## GaN(000-1) covered by Hf₂Ni
ML-r2SCAN with HSE06 band edges results
remark: this method failed a lab check
φBn: 0.55 eV